Machine-learning estimates, not calculations

LaTe (100)/Ag3Sn (100) by surrogate r2SCAN+rVV10 -> work of separation per unit area 1.14 J m⁻²
Pm-3m HoTl(111) on P63/mmc Co(10-11) by surrogate r2SCAN+rVV10 -> work of separation per unit area 2.97 J m⁻²
K2PtCl4 (001)/Rb2TeCl6 (100) by surrogate r2SCAN+rVV10 -> work of separation per unit area 0.49 J m⁻²
P21/c LaTaO4(100) on P63/mmc LiO(11-20) by surrogate r2SCAN+rVV10 -> work of separation per unit area 1.54 J m⁻²
Pb(001) on ZnF2(100) (rutile structure) by surrogate r2SCAN+rVV10 (remark: this method has passed no lab check, and failed one on pairs that react) -> interface separation energy 0.39 J m⁻²
Fm-3m PbS(111) on C2221 Y3TaO7(110) by surrogate r2SCAN+rVV10 -> work of separation per unit area 0.57 J m⁻²
HoTe (100)/LuPd (100) by surrogate r2SCAN+rVV10 -> work of separation per unit area 1.76 J m⁻²
P63/mcm Ti5Si3(0001) on P63/mmc GaS(0001) by surrogate r2SCAN+rVV10 (remark: this method failed a lab check: work of separation) -> work of separation per unit area 1 J m⁻²
CaCd2Sb2 (01-11)/Ca3V2O8 (100) by surrogate r2SCAN+rVV10 -> work of separation per unit area 0.58 J m⁻²
P-3m1 Ni2In3(10-10) on P42/mnm GeO2(101) by surrogate r2SCAN+rVV10 (remark: this method failed a lab check: work of separation) -> work of separation per unit area 1.46 J m⁻²
NbGe2 (10-10)/Ni3B (010) by surrogate r2SCAN+rVV10 -> work of separation per unit area 4.03 J m⁻²
Fe3Al (110)/PrPt2 (110) by surrogate r2SCAN+rVV10 -> work of separation per unit area 3.46 J m⁻²